Estimates for ideal, clean interfaces

Pm-3m SrTl(100) on P4/nmm LaCuOSe(102)
functional: estimated r²SCAN+rVV10
remark: this method failed a lab check: work of separation
work of separation: 1.07 J/m2

Pt$_{3}$Si (10-1) [C2/m]/W (110) [Im-3m] junction
functional: estimated r²SCAN+rVV10
work of separation: 4.55 J/m2

Zr$_{5}$Ge$_{3}$ (10-10) [P6$_{3}$/mcm]/YSi$_{2}$ (10-10) [P6/mmm] junction
functional: estimated r²SCAN+rVV10
work of separation: 3.21 J/m2

ScPdSb (100) [F-43m]/AgLaOS (001) [P4/nmm] junction
functional: estimated r²SCAN+rVV10
work of separation: 1.59 J/m2

Ni(001) on KCl(001) (rock salt structure)
functional: estimated r²SCAN+rVV10
remark: this method failed a lab check: a work of adhesion's change between two substrates
work of separation: 0.49 J/m2

MoTe$_{2}$ (0001) [P6$_{3}$/mmc]/GaN (10-10) [P6$_{3}$mc] junction
functional: estimated r²SCAN+rVV10
work of separation: 0.48 J/m2

V$_{3}$Sb (100) [Pm-3n]/LiZnN (100) [F-43m] junction
functional: estimated r²SCAN+rVV10
remark: this method failed a lab check: work of separation
work of separation: 2.92 J/m2

TiB$_{2}$ (10-11) [P6/mmm]/Ta$_{2}$N (11-2-1) [P-31m] junction
functional: estimated r²SCAN+rVV10
work of separation: 4.36 J/m2

BaHfN$_{2}$ (001) [P4/nmm]/Cu$_{2}$S (100) [P4$_{3}$2$_{1}$2] junction
functional: estimated r²SCAN+rVV10
work of separation: 0.63 J/m2

film of Ce (111) on C-terminated Ti$_{3}$AlC (001)
functional: estimated r²SCAN+rVV10
remark: this method has passed no lab check, and failed one on pairs that react
work of separation: 2.72 J/m2

Ti$_{2}$AlC (0001) [P6$_{3}$/mmc]/SrCO$_{3}$ (001) [Pnma] junction
functional: estimated r²SCAN+rVV10
remark: this method failed a lab check: work of separation
work of separation: 1.03 J/m2

Pnma PtSi(101) on C2/m Ni3Sn4(100)
functional: estimated r²SCAN+rVV10
work of separation: 2.98 J/m2